FePd/a-HfO2 was studied in ML-r2SCAN (remark: a learned potential made the glass), where its unrelaxed interfacial separation energy per unit area equals 1.34 J/m^2.
Within ML-r2SCAN, crystalline MoTiN2 on amorphous HfO2 (remark: a learned potential made the glass) is found to have an unrelaxed interfacial separation energy per unit area of 1.99 J/m^2.
WMo/a-ZrO2 was studied in ML-r2SCAN (remark: a learned potential made the glass), where its unrelaxed interfacial separation energy per unit area equals 2.96 J/m^2.
Within ML-r2SCAN, BaTi/a-ZrO2 (remark: a learned potential made the glass) is found to have an unrelaxed interfacial separation energy per unit area of 3.08 J/m^2.
Within ML-r2SCAN, MoSi/a-SiO2 (remark: a learned potential made the glass) is found to have an unrelaxed interfacial separation energy per unit area of 0.50 J/m^2.
Within ML-r2SCAN, LaPt/a-HfO2, with 7 interfacial O atoms per nm² (remark: a learned potential made the glass) is found to have an unrelaxed interfacial separation energy per unit area of 3.38 J/m^2.
Within ML-r2SCAN, W3Ru/a-ZrO2 (remark: a learned potential made the glass) is found to have an unrelaxed interfacial separation energy per unit area of 2.98 J/m^2.
Within ML-r2SCAN, MnSi3/a-ZrO2 (remark: a learned potential made the glass) is found to have an unrelaxed interfacial separation energy per unit area of 1.74 J/m^2.
crystalline Cr3Pb/a-Al2O3, with 7 interfacial O atoms per nm² was studied in ML-r2SCAN (remark: a learned potential made the glass), where its unrelaxed interfacial separation energy per unit area equals 1.51 J/m^2.
largely disordered LaMg on amorphous HfSiO4 was studied in ML-r2SCAN (remark: a learned potential made the glass), where its unrelaxed interfacial separation energy per unit area equals 2.76 J/m^2.
crystalline Mo3Sc on amorphous ZrO2 was studied in ML-r2SCAN (remark: a learned potential made the glass), where its unrelaxed interfacial separation energy per unit area equals 3.90 J/m^2.
Within ML-r2SCAN, V3Be/a-HfO2 (remark: a learned potential made the glass) is found to have an unrelaxed interfacial separation energy per unit area of 3.41 J/m^2.